Estimates for ideal, clean interfaces

formula & functional & remark & interfacial work of separation [J m-2] \\
\hline
Pm-3m YAg(100) on P-3m1 Ho2O2Se(01-11) & estimated r2SCAN+rVV10 & this method failed a lab check: work of separation & 2.18 \\
CsCl-type HoHg(100)/hexagonal Be(0001) interface & estimated r2SCAN+rVV10 & - & 2.72 \\
cubic SrF$_2$(110)/cubic CsHgF$_3$(110) interface & estimated r2SCAN+rVV10 & - & 0.52 \\
TaN(11$\bar{2}$0) (P$\bar{6}$m2)/tetragonal AgGaSe$_2$(103) interface & estimated r2SCAN+rVV10 & this method failed a lab check: work of separation & 1.93 \\
Pm-3m TmIn3(100) on R32 Ni3Se2(10-11) & estimated r2SCAN+rVV10 & - & 1.72 \\
Pm-3m BaMoO3(110) on Fm-3m GeTe(100) & estimated r2SCAN+rVV10 & this method failed a lab check: work of separation & 0.77 \\
C40 TaGe$_2$(10$\bar{1}$0)/cubic HfRu(100) interface & estimated r2SCAN+rVV10 & - & 4.22 \\
bcc V(110)/cubic Ni$_3$Ge(100) interface & estimated r2SCAN+rVV10 & - & 6.29 \\
Fm-3m LaH2(110) on Pm-3m ScRh3(111) & estimated r2SCAN+rVV10 & - & 2.14 \\
rhombohedral LiPb(11$\bar{2}$0)/tetragonal AlInAs$_2$(100) [zincblende (110)] interface & estimated r2SCAN+rVV10 & this method failed a lab check: work of separation & 0.76 \\
1:2 ordered perovskite Ba$_3$MgNb$_2$O$_9$(01$\bar{1}$1)/orthorhombic LaOS(201) interface & estimated r2SCAN+rVV10 & - & 1.5 \\
P63/mmc Os(0001) on I41md NbAs(001) & estimated r2SCAN+rVV10 & - & 5.47 \\